Values estimated by a neural network:

At the ML-r²SCAN level, TaCu8S6 (space group No. 2) (remark: without LO-TO splitting) shows an ω_max(Γ) of 397 cm^-1.
According to ML-r2SCAN+rVV10, Ga4Se3Te (space group No. 186) (remark: without LO-TO splitting) has an ω_max(Γ) of 310 cm^-1.
At the ML-r2SCAN+U level, CoZnMgF6 (space group No. 7) (remark: without LO-TO splitting) shows an ω_max(Γ) of 524 cm^-1.
At the ML-r²SCAN level, NiSO3·2H2O (space group P212121) (remark: without LO-TO splitting) shows an ω_max(Γ) of 3658 cm^-1.
According to ML-r2SCANh, CaSc2Se4O12 (space group No. 2) (remark: without LO-TO splitting) has an ω_max(Γ) of 906 cm^-1.
According to ML-r2SCAN+U, TaNiLaCaO6 (space group No. 4) (remark: without LO-TO splitting) has an ω_max(Γ) of 797 cm^-1.
At the ML-r²SCAN level, Zr2Hf2SrN6 (space group No. 139) (remark: without LO-TO splitting) shows an ω_max(Γ) of 776 cm^-1.
At the ML-r²SCAN level, Hf2MgBaO6 (space group No. 44) (remark: without LO-TO splitting) shows an ω_max(Γ) of 790 cm^-1.
At the ML-r²SCAN level, Pt8In8ZnMg14Sr8 (space group No. 119) (remark: without LO-TO splitting) shows an ω_max(Γ) of 269 cm^-1.
At the ML-r²SCAN level, K7NbS6O24 (space group No. 148) (remark: without LO-TO splitting) shows an ω_max(Γ) of 1270 cm^-1.
According to ML-r²SCAN, Dy2GeS5 (space group No. 157) (remark: without LO-TO splitting) has an ω_max(Γ) of 411 cm^-1.
At the ML-r2SCAN+U level, TaScNi2O6 (space group No. 146) (remark: without LO-TO splitting) shows an ω_max(Γ) of 777 cm^-1.
At the ML-r²SCAN level, Zn2Sr2LiN3 (space group No. 15) (remark: without LO-TO splitting) shows an ω_max(Γ) of 605 cm^-1.
According to ML-r²SCAN, Sr2CuO3 (space group No. 12) (remark: without LO-TO splitting) has an ω_max(Γ) of 536 cm^-1.
According to ML-r²SCAN, Ag4SbSNO6 (space group P-1) (remark: without LO-TO splitting) has an ω_max(Γ) of 1219 cm^-1.
At the ML-r²SCAN level, ZrY3P4 (space group No. 65) (remark: without LO-TO splitting) shows an ω_max(Γ) of 329 cm^-1.
At the ML-r²SCAN level, Ta3Tm4Cs3P6S4O26 (space group No. 164) (remark: without LO-TO splitting) shows an ω_max(Γ) of 1208 cm^-1.
At the ML-r²SCAN level, Sn3Ge3AsP4Ru (space group No. 187) (remark: without LO-TO splitting) shows an ω_max(Γ) of 347 cm^-1.
At the ML-r²SCAN level, Ca2Al2Ge3 (space group C2/m) (remark: without LO-TO splitting) shows an ω_max(Γ) of 347 cm^-1.
According to ML-r2SCAN+rVV10, VCr2BO6 (space group No. 14) (remark: without LO-TO splitting) has an ω_max(Γ) of 985 cm^-1.
According to ML-r2SCANh, Ti2RaO5 (space group No. 14) (remark: without LO-TO splitting) has an ω_max(Γ) of 874 cm^-1.
At the ML-r²SCAN level, CrNi6O8 (space group No. 225) (remark: without LO-TO splitting) shows an ω_max(Γ) of 594 cm^-1.
At the ML-r2SCAN+rVV10 level, NbCd2Cs3S6 (space group No. 15) (remark: without LO-TO splitting) shows an ω_max(Γ) of 413 cm^-1.
According to ML-r²SCAN, In3Cd4AlO10 (space group No. 14) (remark: without LO-TO splitting) has an ω_max(Γ) of 703 cm^-1.